Values estimated by a neural network for known or invented materials

At the ML-DFT (r2SCAN) level, Ga2Ni9Pd9Sb6 (C2/m, monoclinic) shows an absorption cross section per unit volume of a small sphere in water from 400 to 700 nm of 18.8 μm²/μm³.
At the ML-DFT (r2SCAN) level, CInNTi3 (P-3m1, trigonal) shows an absorption cross section per unit volume of a small sphere in water from 400 to 700 nm of 15.4 μm²/μm³.
According to ML-DFT (r2SCAN), YInAl2 (Fm-3m) has an absorption cross section per unit volume of a small sphere in water from 400 to 700 nm of 9.6 μm²/μm³.
At the ML-DFT (r2SCAN) level, IrNb2Zn (Pmmm, orthorhombic) shows an absorption cross section per unit volume of a small sphere in water from 400 to 700 nm of 11.5 μm²/μm³.